However they are worded, all statements below give machine-learned estimates of the named method's results, not calculations or measurements. Some random noise has been added.

If ML-hybrid DFT (HSE06) is used for Pt in an interstitial position adjacent to substitutional Ga (Pt<sub>i</sub>–Ga<sub>Si</sub>) in Si-I, the resulting binding energy (neutral pair from neutral constituents, positive means attraction) is about 1.4 eV.
Entry for the complex formed when an interstitial nitrogen atom joins a complex of one vacancy and one N on adjoining lattice sites in diamond cubic Si (Fd-3m) (remark: all defects neutral): ML-hybrid DFT (HSE06) interstitial trapping energy = 4.5 eV.
In the case of the first-neighbour pair formed by a vacant Mo site and an adsorbed lithium atom in ML MoS<sub>2</sub>, the complex binding energy (sum of the two neutral formation energies minus that of the neutral pair) from ML-hybrid DFT (HSE06) is 3.2 eV.
In ML-r2SCAN+rVV10, the relaxed work of adhesion associated with an interface holding sulfur impurities at 9.8e14 cm⁻² between Pd (001) and B-ended Mo<sub>2</sub>B (001) (remark: this method has passed no lab check, and failed one on pairs that react) is 1.31 J m⁻².
The ML-hybrid DFT (HSE06) data give the binding energy (positive if they attract) (between neutral defects) for Fe on Si's site next to interstitial Cu in diamond cubic Si (Fd-3m) as about 2.11 eV.
Result for one chromium atom in an interstitial position at the buried interface of TaYO<sub>4</sub>-covered Si (001) (remark: an idealized interface; a learned potential made the glass), ML-DFT (r2SCAN) level, segregation energy (final minus initial energy as the dopant leaves the semiconductor interior for the best interface site): 0.2 eV.
Modelling the (Fe_i + N_O) complex in monoclinic zirconia (P2_1/c) with ML-hybrid DFT (HSE06), one finds that the association energy (energy released on pairing) for neutral pair from neutral constituents is about 3.9 eV.
Result for a defect pair in ML WS<sub>2</sub> with bromine substituting for S next to the W monovacancy, ML-hybrid DFT (HSE06) level, defect binding energy (pair and separate parts all uncharged, positive means bound): 2.0 eV.
The table lists the ML-hybrid DFT (HSE06) E_bind (> 0 is attractive) for neutral pair from neutral constituents for Cd at the La position adjacent to vanadium at the La position in hexagonal lanthana (P-3m1) as 4.4 eV.
In the case of a Li–N defect pair (LiSi–NSi) in zinc-blende Si$_{0.5}$Ge$_{0.5}$ (F$\bar{4}$3m, ordered alloy), the complex binding energy (> 0 is attractive) for neutral pair from neutral constituents from ML-hybrid DFT (HSE06) is 1.64 eV.
Result for a H–Li defect pair (H$_\text{i}$–Li$_\text{Ti}$) in anatase titania, ML-hybrid DFT (HSE06) level, binding energy (positive if they attract) (between neutral defects): about 3.7 eV.
The short answer is that the ML-DFT (r2SCAN) bulk-to-interface transfer energy (dopant energy at the best interface site minus that in the semiconductor) for one silver atom in an interstitial position at the Si (001) face beneath a layer of BaGe<sub>6</sub> (remark: an idealized interface) is about -2.3 eV.
Estimated segregation energy per dopant atom for interstitial niobium at an interface site in the Zr<sub>2</sub>Cu/Si (111) stack (remark: an idealized interface) (ML-DFT (r2SCAN)): about -1.2 eV.
With exchange and correlation described by ML-hybrid DFT (HSE06), the E_bind (> 0 is attractive) for neutral pair from neutral constituents for the Re–S complex (Re_Si–S_i) in zincblende SiGe (F-43m, ordered alloy) is 1.5 eV.
If you need the binding energy of the complex (neutral defects, energy cost of separating the pair) for the (Ptᵢ–Tiᵢ) defect complex in silicon (Si), ML-hybrid DFT (HSE06) gives 1.2 eV.
The ML-r2SCAN+rVV10 value of the film-substrate work of separation (including relaxation, with the impurity remaining on the surface where it is more stable) for the TiN (001)/CoSi (001) interface after the addition of carbon at 0.17 monolayer coverage (remark: this method has passed no lab check, and failed one on pairs that react) is about 2.3 J m⁻².
Here the pair binding energy (positive = bound) for neutral defects for the P<sub>Al</sub>–Mo<sub>Al</sub> pair in θ-aluminium oxide is given by ML-hybrid DFT (HSE06) as 0.5 eV.
